# Learned estimates of DFT results for real and hypothetical materials

As2BBaKO8 (Cc), at 300 kelvin; ML-r2SCAN meta-GGA; median speed (heat carriers) 1.99 km/s
CeCuF6 (P-1), at 300 kelvin; ML-r2SCAN meta-GGA; median speed (heat carriers) 2.33 km/s
MgMnO6S (P312), at 300 kelvin; ML-r2SCAN+U; median speed (heat carriers) 4.66 km/s
Al14As14Mg3Te3 (P-1), at 300 kelvin; ML-r2SCAN meta-GGA; median speed (heat carriers) 2.44 km/s
AlGa2LaS6 (R-3), at 300 kelvin; ML-r2SCAN meta-GGA; median speed (heat carriers) 2.28 km/s
cadmium metaphosphate (C2/c), at 300 kelvin; ML-r2SCAN meta-GGA; median speed (heat carriers) 2.20 km/s
strontium orthogermanate (P2_1/c), at 300 kelvin; ML-r2SCAN meta-GGA; median speed (heat carriers) 2.64 km/s
In2Mo3O12 (R-3c), at 300 K; ML-r2SCAN meta-GGA; median speed (heat carriers) 2.09 km/s